At the ML-HSE level, InRuF6 in C2/m shows a predicted electronic band gap of 2.8 eV.
At the ML-r²SCAN+rVV10 with HSE06 band edges level, Pn-3m Cu2O(110) on R-3m KErTe2(10-14) (remark: 4f levels left out) shows a valence band discontinuity ΔE_v (positive if higher in the film) of -0.4 eV.
At the ML model of the study of adsorption in HSE06 (starting from r²SCAN's structures) level, trigonal Rb2InRhO4 (01-12) in P-3m1 shows an adsorption energy E_ads of NH3 calculated with the HSE06 hybrid functional of -1.3 eV.
According to ML-r²SCAN+rVV10, Pm-3n V3Si(110) on Fm-3m CaS(100) (remark: this method failed a lab check) has a separation work of 1.5 J m⁻².
At the ML-r²SCAN+rVV10 level, amorphous Ge30Te57Se13 (at.%) (remark: a learned potential made the glass) shows a density ρ of 5.2 g/cm^3.
According to ML-r²SCAN+U+rVV10, tetragonal GeV2MoO10 in P4/n has a formation enthalpy of -2.1 eV/atom.
At the ML-r²SCAN+U level, tetragonal FeVMoO7 in P-4b2 (remark: without LO-TO splitting) shows a maximum zone-center phonon frequency (no LO-TO splitting) of 1003 cm-1.
According to ML-r²SCAN+rVV10, rhombohedral Sr3Y19Bi14Te24 in R-3m has a predicted electronic band gap of 0.0 eV.
At the ML-r²SCAN+rVV10 level, triclinic K4Ta2S11 in P-1 (temperature: 300 K) shows a κ_L (isotopically pure) of 0.6 W m-1 K-1.
At the ML-r²SCAN level, hexagonal NdRhIn in P-62m shows a shear modulus μ of 29 GPa.
According to ML-r²SCAN, tetragonal Cr3Ni12Cu in P4/mmm has a bulk modulus K of 198 GPa.
At the ML-r²SCAN level, triclinic Sr12Bi3Te2SN3 in P-1 shows a mean κ_lat at 300 K with no phonon–isotope scattering (r2SCAN phonon BTE) of 1.0 W m-1 K-1.
According to ML-r²SCAN, amorphous Si57Ti38Al5 oxynitride with 32% N (remark: a learned potential made the glass) has an energy of formation per atom of -2.3 eV/atom.
At the ML model of a dielectric-dependent hybrid+SOC level, the interface of PbHfO3 with PbZr0.25Ti0.75O3, coherently strained to (001)-oriented SrHf0.25Ti0.75O3 (remark: this method failed a lab check) shows a valence band discontinuity ΔE_v (positive if higher in the first layer) of -0.1 eV.
According to ML-r²SCAN, rhombohedral PrAlAs6Pd10Rh3 in R3m has a bulk modulus K of 158 GPa.
At the ML-r²SCAN+rVV10 with HSE06 band edges level, Zn (0001) on top of BaF2 (110) shows an n-type SBH of 3.5 eV.
At the ML-r²SCAN level, monoclinic ordered Sr0.5Ca0.5TiGeO5 (001) in P21 shows an IP of 5.9 eV.
At the ML-r²SCAN with HSE06 band edges level, NiP on ZnSe(001) (remark: this method failed a lab check) shows an n-type SBH of 1.3 eV.
At the ML-r²SCAN+rVV10 with HSE06 band edges level, tetragonal PbClF (001) on rhombohedral LaAlO3 (01-12) shows a valence band discontinuity ΔE_v (positive if higher in the film) of -1.2 eV.
At the ML-r²SCAN level, trigonal Ag3PSe4 in P-3m1 (remark: without LO-TO splitting) shows a maximum zone-center phonon frequency (no LO-TO splitting) of 425 cm-1.
According to ML-r²SCAN, the (010) surface of Rb2WO4 in Pnma has an IP of 6.5 eV.
At the ML-r²SCAN with HSE06 band edges level, a Bi vacancy defect (Vac_Bi) in rhombohedral YSc2Bi3Te6S3 in R3c (at the chemical potential limit most favorable to the defect) (remark: further charges may be stable) shows a midgap formation energy of 0.5 eV.
At the ML-r²SCAN level, monoclinic Cu2Cd3S4 in C2/c shows a formation enthalpy of -0.5 eV/atom.
At the ML-r²SCAN level, Rb2SnSbPbO4F7 in P4/n shows a bulk modulus K of 45 GPa.
At the ML-r²SCAN level, La2ZnN in R-3m shows an intrinsic resistivity at 300 K of 124 uOhm cm.
According to ML-r²SCAN, Rb2Pd3PtO6 in R-3m has a formation enthalpy of -0.9 eV/atom.
According to ML-r²SCAN, triclinic CsAu(SO4)2 in P-1 has a formation enthalpy of -1.3 eV/atom.
According to ML-r²SCAN, amorphous (Al2O3)0.697(La2O3)0.138(SiO2)0.165 (remark: a learned potential made the glass) has a predicted band gap E_g including band-tail states of 4.2 eV.
According to ML-r²SCAN, orthorhombic YIr4Si2 (001) in Pnma has a surface energy σ of 2.1 J m⁻².
According to ML-r²SCAN and HSE06, hexagonal ScTa3N6 in P6322 has an ε(0) of 74.
According to ML-r²SCAN, tetragonal ordered Hf0.25Zr0.75Cu in P4mm has a bulk modulus K of 128 GPa.
At the ML-r²SCAN with hybrid band edges level, amorphous Sn0.8Lu0.2O1.9 on InGaP2 (remark: a learned potential made the glass; this method failed a lab check) shows a conduction band discontinuity ΔE_c (positive if higher in the insulator) of -0.8 eV.